Properties predicted by machine learning:

compound  space group  case  functional  remark  result
Mg1 O8 Zn7  Cm  nickel substituting for magnesium, at the allowed chemical potentials that minimize its formation energy  ML-r²SCAN with HSE06 band edges  further charges may be stable  formation energy with Fermi level in mid gap 0.47 eV
tetragonal MoSi₂(110)/cubic TaIr₃(111) stack  -  -  ML-r²SCAN+rVV10  this method failed a lab check  work of separation 5.21 J/m²
CdInScO4  I-4  -  ML-r²SCAN+rVV10  -  estimated band gap 2.33 eV
Mn8 Sb1  I4/mmm  -  ML-r²SCAN  -  shear modulus 43.2 GPa